# Estimates from a network trained on simulations for known or invented materials

Ti₂S₃ (titanium(III) sulfide) (P2₁/m) by ML-r2SCAN meta-GGA => interband ε2 at 0.75 eV 27.6
Ce₂EuF₄S₂ (I4/mmm) by ML-r2SCAN meta-GGA => stiffness coefficient c11 151 GPa
BeCa₂Mg₂S₅ (P1̄) by ML-HSE06 hybrid DFT => birefringence δ 0.022
NiSe₅V (Cmcm) by ML-r2SCAN+rVV10 => interband ε2 at 0.75 eV 27.3
Ag₂Mg₄Y (P4₂/mnm) by ML-r2SCAN meta-GGA => ε1 at 633 nm -14.1
CaIrIn11 (C2/m) by ML-r2SCAN meta-GGA => lowest plasmon energy 11.8 eV
As₂F₂O₆Zr (P3̄m1) by ML-r2SCAN+rVV10 => highest zone-center longitudinal optical phonon frequency 1036 cm-1
F₅Ho₄Li₆O₁₆ScSi₄ (P1̄), at T = 300 K by ML-r2SCAN meta-GGA => median phonon MFP for thermal transport 41 nm